ordered NaAlTe0.5S1.5 (No. 5) was studied in ML-DFT (r2SCAN), where its hole mass equals 1.60 m_e.
Within ML-r²SCAN+rVV10, Mg3V2Se6 (No. 65) is found to have a hole mass of 1.73 m_e.
Within ML-DFT (r2SCAN), Li6CoO4 (P63mc) is found to have a hole mass of 16.8 m_e.
ZnGaLaTe4 (No. 19) was studied in ML-r²SCAN+rVV10, where its hole mass equals 0.54 m_e.
Within ML-DFT (r2SCAN), CsZnScF6 (No. 5) is found to have a hole mass of 18.4 m_e.
BaUGe2O7 (C2) was studied in ML-r²SCAN+U, where its hole mass equals 27.8 m_e.
ordered K0.5Na0.5BeAs0.5P0.5 (No. 25) was studied in ML-DFT (r2SCAN), where its hole mass equals 0.44 m_e.
Within ML-r²SCAN+U, RaMnO2Br (No. 44) is found to have a hole mass of 3.7 m_e.
TlYbI3 (No. 63) was studied in ML-r²SCAN+rVV10, where its hole mass equals 44 m_e.
K3EuFe2O6 (P-3m1) was studied in ML-DFT (r2SCAN), where its hole mass equals 4.4 m_e.
TlPrP2S7 (P21/c) was studied in ML-r²SCAN+rVV10, where its hole mass equals 2.52 m_e.
Within ML-DFT (r2SCAN), BaZnSb2O5 (No. 57) is found to have a hole mass of 2.34 m_e.